Q: What does ML-HSE06 hybrid DFT give for the (001) surface of CaV(PO4)2 [C2/m] (from the bulk band edges)?
A: The ionisation energy is 5.79 eV.